# ML estimates for possibly hypothetical materials (not first-principles results)

Compound  Symmetry  Functional  Optical anisotropy Δn (589 nm)
BaCdNi4V4O16  I-4c2  ML-r²SCAN+U shifted to the HSE06 gap  0.028
BeAl2Bi4Te4Se6  P42/mnm  ML-r²SCAN+rVV10 shifted to the HSE06 gap  0.76
CsRbTeBr4  R-3m  ML-r²SCAN+rVV10 shifted to the HSE06 gap  0.224
ZnPdTeO6  P-31c  ML-r²SCAN shifted to the HSE06 gap  0.28
Tl2SrTe2  P4/nmm  ML-r²SCAN shifted to the HSE06 gap  0.51
Mg4Cu2Hg3F18  R3m  ML-r²SCAN shifted to the HSE06 gap  0.027
Cs2LiPdF9  C2/m  ML-r²SCAN shifted to the HSE06 gap  0.250
CsIBr  I4/mmm  ML-r²SCAN+rVV10 shifted to the HSE06 gap  1.35
FrGaH2AsO4F3  C2/c  ML-r²SCAN shifted to the HSE06 gap  0.032
K2TlP3O10  P21/c  ML-r²SCAN shifted to the HSE06 gap  0.033
CsRbTl10O16  C2/m  ML-r²SCAN shifted to the HSE06 gap  0.096
Ca3UN4  P2/c  ML-r²SCAN shifted to the HSE06 gap  0.122
NaLiSr2I6  P-1  ML-r²SCAN+rVV10 shifted to the HSE06 gap  0.0137
FrKY8RuO14  C2/c  ML-r²SCAN shifted to the HSE06 gap  0.073
La2Cr2O7  C2/m  ML-r²SCAN+U shifted to the HSE06 gap  0.118
ScSbS3  C2/m  ML-r²SCAN shifted to the HSE06 gap+SOC  0.58
In2HfO5  C2  ML-r²SCAN shifted to the HSE06 gap  0.046
C8H23InN2O5  P-1  ML-r²SCAN+rVV10 shifted to the HSE06 gap  0.031
PbHfO4  P2/c  ML-r²SCAN shifted to the HSE06 gap  0.098
Sc2TiO5  C2/c  ML-r²SCAN shifted to the HSE06 gap  0.071
HfZn4Sn2Se8  R3m  ML-r²SCAN shifted to the HSE06 gap  0.27
ZrWO4  I41/amd  an ML model of an independent-particle absorption spectrum (r²SCAN, shifted to HSE06's gap)  0.0159
BaAmNb3V5O23  P-1  ML-r²SCAN shifted to the HSE06 gap  0.065
YVO(FO4)  P-1  ML-r²SCAN+U shifted to the HSE06 gap  0.241